{"compound": "tetragonal W2B (101)/trigonal CaSb2O6 (10-12) Schottky contact", "method": "ML-r2SCAN+rVV10 with HSE06 band edges", "remark": "this method failed a lab check", "Schottky barrier Φn [eV]": 0.48}
{"compound": "tetragonal YSi2 (103)/fluorite ThO2 (111) Schottky contact", "method": "ML-r2SCAN+rVV10 with HSE06 band edges", "remark": "this method failed a lab check", "Schottky barrier Φn [eV]": 2.10}
{"compound": "marcasite-type NiSb2 (110)/rhombohedral Bi2Te2S (0001) Schottky contact", "method": "ML-r2SCAN+rVV10 with HSE06 band edges", "remark": "this method failed a lab check", "Schottky barrier Φn [eV]": -0.58}
{"compound": "hexagonal WN (0001)/hexagonal CdSe (10-10) Schottky contact", "method": "ML-r2SCAN+rVV10 with HSE06 band edges", "remark": "this method failed a lab check", "Schottky barrier Φn [eV]": -0.09}
{"compound": "P63/mmc Lu(10-11) on Fd-3m Si(110)", "method": "ML-r2SCAN+rVV10 with HSE06 band edges", "remark": "this method failed a lab check", "Schottky barrier Φn [eV]": 0.46}
{"compound": "face-centered cubic Ag (100)/tetragonal BaWO4 (101) Schottky contact", "method": "ML-r2SCAN+rVV10 with HSE06 band edges", "remark": "this method failed a lab check", "Schottky barrier Φn [eV]": 2.50}
{"compound": "Fm-3m Ag(111) on F-43m SiC(110)", "method": "ML-r2SCAN+rVV10 with HSE06 band edges", "remark": "this method failed a lab check", "Schottky barrier Φn [eV]": 0.63}
{"compound": "C2/c Pd5B2(100) on Ibam Ba2ZnBi2(010)", "method": "ML-r2SCAN+rVV10 with HSE06 band edges", "remark": "this method failed a lab check", "Schottky barrier Φn [eV]": 0.20}
{"compound": "P-3m1 Ni2In3(0001) on P4/nbm BaAl2Te4(100)", "method": "ML-r2SCAN+rVV10 with HSE06 band edges", "remark": "this method failed a lab check", "Schottky barrier Φn [eV]": 0.36}
{"compound": "Fm-3m Co2FeGa(110) on P-3m1 CaZn2P2(0001)", "method": "ML-r2SCAN+rVV10 with HSE06 band edges", "remark": "this method failed a lab check", "Schottky barrier Φn [eV]": 0.70}
{"compound": "cubic NbO (100)/trigonal SrMg2Sb2 (0001) Schottky contact", "method": "ML-r2SCAN+rVV10 with HSE06 band edges", "remark": "this method failed a lab check", "Schottky barrier Φn [eV]": 0.25}
{"compound": "P21/m HfTe3(001) on C2/m AlWO4(20-1)", "method": "ML-r2SCAN+rVV10 with HSE06 band edges", "remark": "this method failed a lab check", "Schottky barrier Φn [eV]": 0.36}
{"compound": "tetragonal TiSb2 (110)/cubic CaS (100) Schottky contact", "method": "ML-r2SCAN+rVV10 with HSE06 band edges", "remark": "this method failed a lab check", "Schottky barrier Φn [eV]": 1.43}
{"compound": "pyrite-type CuS2 (110)/tetragonal Ba4As2O (110) Schottky contact", "method": "ML-r2SCAN+rVV10 with HSE06 band edges", "remark": "this method failed a lab check", "Schottky barrier Φn [eV]": 1.21}
{"compound": "P63/mmc Ti(10-11) on P4/nmm CaHI(001)", "method": "ML-r2SCAN+rVV10 with HSE06 band edges", "remark": "this method failed a lab check", "Schottky barrier Φn [eV]": 0.61}
{"compound": "hexagonal TiB2 (0001)/cubic GaP (110) Schottky contact", "method": "ML-r2SCAN+rVV10 with HSE06 band edges", "remark": "this method failed a lab check", "Schottky barrier Φn [eV]": 1.08}